Compound & Symmetry & Functional & Real relative permittivity (n² − k²) at 633 nm \\
\hline
monoclinic Ti$_2$PdMn$_6$ & C2/m, No. 12 & ML-r2SCAN & -0.2 \\
Fe3Pt4Zn & Pmmm & ML-r2SCAN & 1.5 \\
tetragonal Mg$_4$Pd$_5$K & P4/mmm, No. 123 & ML-r2SCAN & -9.2 \\
monoclinic ScTe$_3$Ir$_3$Pd$_6$O & C2/m, No. 12 & ML-r2SCAN & 0.9 \\
trigonal Ni$_6$RhAg$_2$ & P$\bar{3}$m1, No. 164 & ML-r2SCAN & -13.4 \\
tetragonal LaPd$_2$InAs & P4/nmm, No. 129 & ML-r2SCAN & -0.3 \\
Pd2NiZr & Cmcm & ML-r2SCAN & 8.7 \\
hexagonal Ca$_4$Pt$_2$GaZn & P$\bar{6}$m2, No. 187 & ML-r2SCAN & -5.6 \\